Estimates, from a fitted model

ML-estimated elastic modulus E [GPa]:
Ba2YK3O7 | 66
B29Li2 | 404
Au3Cu4 [#139] | 103
Cu3CoSi0.34Ge0.66 | 168
Ti2C3 [#63] | 361
Hf0.28Ti0.72O [Fm-3m] | 265
Co0.89Ir0.11 [Fm-3m] | 233
NdZn6 | 126
Cu0.84Ni0.16 | 151
Cr3Sn | 172
HoGd2B2 | 98
BaSm2Fe2O7 | 183
Ta7Rh6 | 258
HoAl3C3 | 296
Mn0.96Ni0.04 | 186
Ni5Pt9 | 229